Estimates from a network trained on simulations for known or invented materials (not first-principles results):

formula & symmetry & case & method & remark & result \\
\hline
ScIn3 on Si(001) & - & - & ML-r2SCAN & - & interfacial energy γ 0.73 J m-2 \\
TaN-ended ε-Fe2N-structured Ta₂N (10−11) covered by Os (0001) & - & - & ML-r2SCAN+rVV10 & this method failed a lab check & reversible work per unit area to separate the interface into two free surfaces 3.72 J m-2 \\
Ge/SiGe (Ge fraction 0.28125) heterojunction, coherently strained to (110)-oriented Si₀.₇₅Ge₀.₂₅ & - & - & ML-HSE06+SOC & this method failed a lab check & conduction-band offset (Si₀.₇₁₈₇₅Ge₀.₂₈₁₂₅ minus Ge) -0.16 eV \\
KTaO₃/PbHfO₃ heterojunction, coherently strained to (001)-oriented PbZr₀.₇₅Sn₀.₂₅O₃ & - & - & an ML model of a dielectric-dependent hybrid+SOC & this method failed a lab check & valence-band offset (KTaO₃ minus PbHfO₃) -0.65 eV \\
LaRh₂ (100)/InS (010) contact & - & - & ML-r2SCAN+rVV10 with HSE06 band edges & this method failed a lab check & Schottky barrier Φ_n 0.86 eV \\
LaAlO₃/NaSbO₃ heterojunction, coherently strained to (001)-oriented KTaO₃ & - & - & an ML model of a dielectric-dependent hybrid+SOC & this method failed a lab check & valence-band offset (LaAlO₃ minus NaSbO₃) 0.63 eV \\
La & P6₃/mmc, No. 194 & dilute-limit Bi incorporation & ML-r2SCAN & - & dissolution energy from the elemental solute -2.14 eV \\
Li1 Tb1 Te2 & P-42₁m, No. 113 & neutral Te-site vacancy (V_Te), Te-rich regime & ML-r2SCAN+rVV10 & - & formation enthalpy 4.13 eV \\
FeOSe & Cmmm & - & ML-HSE06 & - & predicted bandgap 0.00 eV \\
β-Ga₂O₃ (-201) contacted by VIr₃ & - & - & ML-r2SCAN with HSE06 band edges & this method failed a lab check & Schottky barrier Φ_n 0.39 eV \\
Ga1 Ge3 La4 N7 Zn7 & P-6m2, No. 187 & - & ML-r2SCAN & - & average linear thermal expansion coefficient at room temperature 11.6 10⁻⁶/K \\
Ba8AgAu2N & Cmmm & - & ML-r2SCAN & - & predicted bandgap 0.00 eV \\
MnP-type RhGe(021) slab & - & - & ML-r2SCAN & - & workfunction 4.65 eV \\
Hf1 O2 & P2₁/c, No. 14 & Si incorporated on the Hf sublattice (Si_Hf), at the allowed chemical potentials that minimize its formation energy & ML-r2SCAN with HSE06 band edges & further charges may be stable & defect formation energy E^f for a mid-gap Fermi level 3.11 eV \\
Mg1 N2 W1 & P6₃/mmc, No. 194 & neutral N-site vacancy (V_N), N-rich regime & ML-r2SCAN & - & formation enthalpy 4.22 eV \\
Ag1 As2 Ca1 Cu2(0001) slab & P-3m1, No. 164 & - & ML-PBEsol & - & E_surf 0.73 J m-2 \\